# Predictions of a model fitted to DFT for possibly hypothetical materials (not first-principles results)

[ML-r²SCAN] TiNi4P2 in P42/mnm: magnetic energy difference ΔE = E_other − EFM (lowest-energy other order) = 2 meV per magnetic atom
[ML-r²SCAN] Mn₇Al₃Co₁₄ in P4₁: magnetic energy difference ΔE = E_other − EFM (lowest-energy other order) = 35 meV per magnetic atom
[ML-r²SCAN] Ni₂IrS₄ in P4₁22: magnetic energy difference ΔE = E_other − EFM (lowest-energy other order) = 1 meV per magnetic atom
[ML-r²SCAN] Li₁₄ULa₆N₁₄ in P3̄: magnetic energy difference ΔE = E_other − EFM (lowest-energy other order) = 1 meV per magnetic atom